Surrogate-model predictions

When the Ti_Zr substitutional defect and N substituting for O on neighbouring sites in HfZrO4 (Pc) (an ordered alloy) is calculated with estimated HSE06, the binding energy of the pair in charge state -2 is -0.21 eV.

When Ti on O's site next to Zr on Ti's site in rutile TiO2 is calculated with estimated HSE06, the binding energy (positive if they attract) (Fermi level at the host's own trapped hole's level) is 0.19 eV.

We ran ML-predicted HSE06 on the F_Se-Ti_W complex in 2H-WSe2 (remark: shallow levels aren't counted) and found that its 0/-1 level, VBM-referenced is 0.26 eV.

We ran ML-HSE06 on I on N's site next to a vacancy of Ga in wurtzite GaN (remark: shallow levels aren't counted) and found that its ε(+2/+1) − E_V is 0.57 eV.

When Fe on Ga's site next to interstitial Cr in β-Ga2O3 (C2/m) is calculated with ML-predicted HSE06 (remark: shallow levels aren't counted), the location of ε(+2/+1) above the valence band edge is 2.41 eV.

When Cl at an O site paired with a Hf_Zn substitution in wurtzite ZnO is calculated with surrogate HSE06, the binding energy (positive if they attract) (between neutral defects) is -1.31 eV.

When a single P atom replacing Te paired with As at a site normally held by Te at nearest-neighbour distance in zinc-blende CdTe is calculated with ML-estimated HSE06 (remark: shallow levels aren't counted), the ε(0/-2) − E_V is 0.57 eV.

When substitutional Ge on the In sublattice next to a Mn atom occupying an In site in cubic In2O3 is calculated with surrogate HSE06, the binding energy (positive if they attract) (Ge_In(+1) + Mn_In(0) → Ge_In–Mn_In(+1)) is 0.01 eV.